Estimates for ideal, clean interfaces

We ran surrogate r2SCAN+rVV10 on the cubic Pd3Sn(111)/tetragonal NbPd3(112) interface and found that its interfacial work of separation is 3.72 J/m².
We ran surrogate r2SCAN+rVV10 on Au(001) on top of NiSi2(110) (remark: this method has passed no lab check, and failed one on pairs that react) and found that its interfacial work of separation is 2.46 J/m².
We ran surrogate r2SCAN+rVV10 on the monoclinic MoO2(010)/hexagonal LaZn5(0001) interface and found that its interfacial work of separation is 1.94 J/m².
When the cubic SrTl(100)/cubic LiTl(110) interface is calculated with surrogate r2SCAN+rVV10, the interfacial work of separation is 1.17 J/m².
When the cubic ScPt3(110)/cubic VFeSb(110) interface is calculated with surrogate r2SCAN+rVV10 (remark: this method failed a lab check: work of separation), the interfacial work of separation is 4.03 J/m².
When Ag(111) on top of Ta2C(01−12) is calculated with surrogate r2SCAN+rVV10 (remark: this method has passed no lab check, and failed one on pairs that react), the interfacial work of separation is 2.46 J/m².
When the cubic Na2O(111)/tetragonal TeO2(101) interface is calculated with surrogate r2SCAN+rVV10, the interfacial work of separation is 0.8 J/m².
When the orthorhombic TiB(001)/cubic Fe(100) interface is calculated with surrogate r2SCAN+rVV10, the interfacial work of separation is 4.76 J/m².
When the hexagonal RhTe(10-10)/cubic SrTiO3(110) interface is calculated with surrogate r2SCAN+rVV10 (remark: this method failed a lab check: work of separation), the interfacial work of separation is 0.55 J/m².
When the cubic VTc(110)/rhombohedral GaF3(01-12) interface is calculated with surrogate r2SCAN+rVV10 (remark: this method failed a lab check: work of separation), the interfacial work of separation is 1.31 J/m².
When P63/mcm Hf5Ge3(10-10) on Fm-3m Co(100) is calculated with surrogate r2SCAN+rVV10, the interfacial work of separation is 4.36 J/m².
When the cubic ScAuSn(100)/hexagonal BN(0001) interface is calculated with surrogate r2SCAN+rVV10, the interfacial work of separation is 0.35 J/m².
We ran surrogate r2SCAN+rVV10 on I4/mmm In(101) on Pnnm RuSb2(010) (remark: this method failed a lab check: work of separation) and found that its interfacial work of separation is 1.29 J/m².
We ran surrogate r2SCAN+rVV10 on the tetragonal Zr3Te(100)/cubic MgAl2O4(100) interface (remark: this method failed a lab check: work of separation) and found that its interfacial work of separation is 2.59 J/m².
When the monoclinic Ga2O3(100)/orthorhombic V2MoO8(010) interface is calculated with surrogate r2SCAN+rVV10, the interfacial work of separation is 0.95 J/m².
When the hexagonal MoP(0001)/cubic Rh(111) interface is calculated with surrogate r2SCAN+rVV10, the interfacial work of separation is 5.57 J/m².
We ran surrogate r2SCAN+rVV10 on the cubic ThRh3(110)/cubic Mg2GeO4(111) interface (remark: this method failed a lab check: work of separation) and found that its interfacial work of separation is 2.3 J/m².
We ran surrogate r2SCAN+rVV10 on the cubic FeNi3(111)/cubic ScPd3(111) interface and found that its interfacial work of separation is 3.62 J/m².
We ran surrogate r2SCAN+rVV10 on the TiSi2(001) (Fddd)/tetragonal SrHCl(001) interface (remark: this method failed a lab check: work of separation) and found that its interfacial work of separation is 0.54 J/m².
We ran surrogate r2SCAN+rVV10 on the cubic PrCd(100)/tetragonal Gd2BiO2(001) interface and found that its interfacial work of separation is 2.94 J/m².
We ran surrogate r2SCAN+rVV10 on Nb(110) on top of corundum-type In2O3(0001) (remark: this method failed a lab check: a work of adhesion's change between two substrates) and found that its interfacial work of separation is 3.47 J/m².
When the hexagonal Ti(0001)/trigonal Ag2F(01-11) interface is calculated with surrogate r2SCAN+rVV10, the interfacial work of separation is 4.08 J/m².
When R-3m Ba2NF(10-14) on P63/mmc MoSe2(0001) is calculated with surrogate r2SCAN+rVV10, the interfacial work of separation is 0.54 J/m².
We ran surrogate r2SCAN+rVV10 on the hexagonal LiPd(10-10)/tetragonal AgAlTe2(110) interface (remark: this method failed a lab check: work of separation) and found that its interfacial work of separation is 1.52 J/m².
We ran surrogate r2SCAN+rVV10 on the cubic TiRu(110)/hexagonal Tm(0001) interface and found that its interfacial work of separation is 3.63 J/m².
When the tetragonal Ba2PbO4(001)/tetragonal Cu2CdSnTe4(101) interface is calculated with surrogate r2SCAN+rVV10, the interfacial work of separation is 0.73 J/m².
We ran surrogate r2SCAN+rVV10 on the monoclinic Cu6Sn5(100)/cubic Nb3Ge(110) interface and found that its interfacial work of separation is 3.53 J/m².
We ran surrogate r2SCAN+rVV10 on the cubic Ti3AlC(100)/orthorhombic ZrSi2(010) interface and found that its interfacial work of separation is 4.1 J/m².
We ran surrogate r2SCAN+rVV10 on the tetragonal Nb3Si2(110)/cubic FeCo(110) interface and found that its interfacial work of separation is 4.43 J/m².
When the orthorhombic TiB(001)/cubic NaI(100) interface is calculated with surrogate r2SCAN+rVV10 (remark: this method failed a lab check: work of separation), the interfacial work of separation is 0.82 J/m².
When the hexagonal Ru(10-10)/cubic PrMg2(100) interface is calculated with surrogate r2SCAN+rVV10, the interfacial work of separation is 3.72 J/m².
We ran surrogate r2SCAN+rVV10 on the cubic MgS(100)/tetragonal CaGeN2(110) interface and found that its interfacial work of separation is 1.47 J/m².